At the ML-r2SCAN+rVV10 level, the Ba (110)/Ca-ended orthorhombic perovskite-type CaZrO3 (010) interface (remark: this method failed a lab check) shows a W_sep of 0.8 J m-2.
According to ML-r2SCAN+rVV10, the Pd (111)/rock salt-type LiCl (110) interface (remark: this method failed a lab check) has a W_sep of 0.7 J m-2.
At the ML-r2SCAN+rVV10 level, the TiN (001)/antifluorite-type Na2O (111) interface (remark: this method failed a lab check) shows a W_sep of 0.6 J m-2.
At the ML-r2SCAN+rVV10 level, the Ni (001)/Ti-ended 211 MAX-type Ti2AlC (0001) interface (remark: this method failed a lab check) shows a W_sep of 5.6 J m-2.
According to ML-r2SCAN+rVV10, Na(110) on LaPO4(001) (monazite structure) (remark: this method failed a lab check) has a W_sep of 0.5 J m-2.
At the ML-r2SCAN+rVV10 level, the Ba (110)/delafossite-type PtCoO2 (01−12) interface (remark: this method failed a lab check) shows a W_sep of 2.6 J m-2.
According to ML-r2SCAN+rVV10, the Pt (111)/CrB-type NbB (010) interface (remark: this method failed a lab check) has a W_sep of 5.3 J m-2.
According to ML-r2SCAN+rVV10, the NiAl (110)/Sn-ended 211 MAX-type Ti2SnC (0001) interface (remark: this method failed a lab check) has a W_sep of 2.1 J m-2.
At the ML-r2SCAN+rVV10 level, the Ru (0001)/Sr-ended orthorhombic perovskite-type SrSnO3 (010) interface (remark: this method failed a lab check) shows a W_sep of 1.0 J m-2.
At the ML-r2SCAN+rVV10 level, the RuAl (110)/MnP-type PdSi (111) interface (remark: this method failed a lab check) shows a W_sep of 3.4 J m-2.
At the ML-r2SCAN+rVV10 level, the Ga (010)/Sr-ended orthorhombic perovskite-type SrHfO3 (010) interface (remark: this method failed a lab check) shows a W_sep of 1.0 J m-2.
According to ML-r2SCAN+rVV10, the Ga (010)/spinel-type ZnGa2O4 (001) interface (remark: this method failed a lab check) has a W_sep of 1.1 J m-2.